# Learned estimates of DFT results for known or invented materials

## amorphous W<sub>70</sub>P<sub>30</sub>
ML-r2SCAN meta-GGA results
remark: a learned potential made the glass
formation energy per atom: 0.08 eV/atom

## amorphous 50.9TiO<sub>2</sub>·24.2Al<sub>2</sub>O<sub>3</sub>·24.8BaO
ML-r2SCAN+rVV10 results
remark: a learned potential made the glass
formation energy per atom: -3.32 eV/atom

## amorphous Ge31Si21Ga48
ML-r2SCAN+rVV10 results
remark: a learned potential made the glass
formation energy per atom: 0.14 eV/atom

## amorphous (Ga<sub>2</sub>O<sub>3</sub>)<sub>0.306</sub>(In<sub>2</sub>O<sub>3</sub>)<sub>0.306</sub>(ZnO)<sub>0.387</sub>
ML-r2SCAN+rVV10 results
remark: a learned potential made the glass
formation energy per atom: -1.82 eV/atom

## amorphous 41.7ZnO·39.3ZrO<sub>2</sub>·19Ta<sub>2</sub>O<sub>5</sub>
ML-r2SCAN+rVV10 results
remark: a learned potential made the glass
formation energy per atom: -2.90 eV/atom

## amorphous W<sub>51</sub>Ni<sub>49</sub>
ML-r2SCAN meta-GGA results
remark: a learned potential made the glass
formation energy per atom: 0.22 eV/atom

## amorphous Ge<sub>15</sub>As<sub>29</sub>Te<sub>56</sub>
ML-r2SCAN+rVV10 results
remark: a learned potential made the glass
formation energy per atom: 0.09 eV/atom

## amorphous Si<sub>0.9</sub>Mg<sub>0.1</sub>O<sub>1.222</sub>N<sub>0.452</sub>
ML-r2SCAN+rVV10 results
remark: a learned potential made the glass
formation energy per atom: -2.37 eV/atom

## amorphous Ge<sub>17</sub>Sb<sub>66</sub>Se<sub>17</sub>
ML-r2SCAN+rVV10 results
remark: a learned potential made the glass
formation energy per atom: 0.07 eV/atom

## amorphous 85.4MgO·8.1B<sub>2</sub>O<sub>3</sub>·6.5SiO<sub>2</sub>
ML-r2SCAN+rVV10 results
remark: a learned potential made the glass
formation energy per atom: -2.87 eV/atom

## amorphous Ga54In46 oxynitride with 38% N
ML-r2SCAN+rVV10 results
remark: a learned potential made the glass
formation energy per atom: -1.32 eV/atom

## amorphous W67Zr33 at 2.308 g/cm³
ML-r2SCAN+rVV10 results
remark: a learned potential made the glass
formation energy per atom: 0.45 eV/atom

## amorphous Ge<sub>25</sub>Te<sub>18</sub>Se<sub>57</sub>
ML-r2SCAN+rVV10 results
remark: a learned potential made the glass
formation energy per atom: -0.12 eV/atom

## amorphous Te39B36Zr25 oxide
ML-r2SCAN+rVV10 results
remark: a learned potential made the glass
formation energy per atom: -2.21 eV/atom

## amorphous Ag<sub>45</sub>Ge<sub>36</sub>As<sub>19</sub>
ML-r2SCAN+rVV10 results
remark: a learned potential made the glass
formation energy per atom: 0.23 eV/atom

## amorphous Hf<sub>0.51</sub>W<sub>0.36</sub>La<sub>0.13</sub>O<sub>1.585</sub>N<sub>0.473</sub>
ML-r2SCAN+rVV10 results
remark: a learned potential made the glass
formation energy per atom: -2.73 eV/atom

## amorphous Hf<sub>0.75</sub>Lu<sub>0.15</sub>Al<sub>0.1</sub>O<sub>1.318</sub>N<sub>0.372</sub>
ML-r2SCAN+rVV10 results
remark: a learned potential made the glass
formation energy per atom: -3.23 eV/atom

## amorphous 80.2CaO·10.8Y<sub>2</sub>O<sub>3</sub>·9Bi<sub>2</sub>O<sub>3</sub>
ML-r2SCAN+rVV10 results
remark: a learned potential made the glass
formation energy per atom: -2.89 eV/atom

## amorphous 62.6La<sub>2</sub>O<sub>3</sub>·37.4SiO<sub>2</sub>
ML-r2SCAN+rVV10 results
remark: a learned potential made the glass
formation energy per atom: -3.60 eV/atom

## amorphous Ni<sub>63</sub>Mo<sub>37</sub>
ML-r2SCAN meta-GGA results
remark: a learned potential made the glass
formation energy per atom: 0.12 eV/atom

## amorphous 95.8HfO<sub>2</sub>·4.2Ta<sub>2</sub>O<sub>5</sub>
ML-r2SCAN+rVV10 results
remark: a learned potential made the glass
formation energy per atom: -3.68 eV/atom

## amorphous Si<sub>0.85</sub>Ta<sub>0.15</sub>O<sub>1.433</sub>N<sub>0.428</sub>
ML-r2SCAN+rVV10 results
remark: a learned potential made the glass
formation energy per atom: -2.45 eV/atom

## amorphous Sn<sub>25</sub>Se<sub>47</sub>S<sub>28</sub>
ML-r2SCAN+rVV10 results
remark: a learned potential made the glass
formation energy per atom: -0.20 eV/atom

## amorphous Si<sub>10</sub>B<sub>23</sub>C<sub>67</sub> (mass density 2.551 g cm⁻³)
ML-r2SCAN+rVV10 results
remark: a learned potential made the glass
formation energy per atom: 0.47 eV/atom

## amorphous Ge<sub>18</sub>As<sub>63</sub>S<sub>19</sub>
ML-r2SCAN+rVV10 results
remark: a learned potential made the glass
formation energy per atom: 0.02 eV/atom

## amorphous Si49C19Zr25N7 at 2.071 g/cm³
ML-r2SCAN+rVV10 results
remark: a learned potential made the glass
formation energy per atom: -0.23 eV/atom

## amorphous Co<sub>68</sub>Zr<sub>19</sub>Si<sub>13</sub>
ML-r2SCAN meta-GGA results
remark: a learned potential made the glass
formation energy per atom: -0.18 eV/atom

## amorphous Mo<sub>39</sub>Ta<sub>35</sub>Ti<sub>26</sub>
ML-r2SCAN meta-GGA results
remark: a learned potential made the glass
formation energy per atom: 0.16 eV/atom

## amorphous 64Al<sub>2</sub>O<sub>3</sub>·16.2B<sub>2</sub>O<sub>3</sub>·19.8TiO<sub>2</sub>
ML-r2SCAN+rVV10 results
remark: a learned potential made the glass
formation energy per atom: -3.10 eV/atom

## amorphous Ti82Hf18 oxide
ML-r2SCAN+rVV10 results
remark: a learned potential made the glass
formation energy per atom: -3.39 eV/atom

## amorphous C58O33Si9 at 1.831 g/cm³
ML-r2SCAN+rVV10 results
remark: a learned potential made the glass
formation energy per atom: -0.63 eV/atom

## amorphous 49.5HfO<sub>2</sub>·36.1SiO<sub>2</sub>·11.3TiO<sub>2</sub>·3.1Al<sub>2</sub>O<sub>3</sub>
ML-r2SCAN+rVV10 results
remark: a learned potential made the glass
formation energy per atom: -3.36 eV/atom